Machine-learning estimates for possibly hypothetical materials (not calculations).

[ML-r2SCAN] tetragonal F6HoK2Na [I4/m]: low-frequency dielectric constant = 8.7
[ML-r2SCAN+U and HSE06] BaNi2V2O8 [Imm2]: low-frequency dielectric constant = 11.0
[ML-r2SCAN+rVV10 and HSE06] trigonal I2Mg2S [P-3m1]: low-frequency dielectric constant = 9.8
[ML-r2SCAN and r2SCAN+rVV10] hexagonal InSeTeY [P-6m2]: low-frequency dielectric constant = 30.6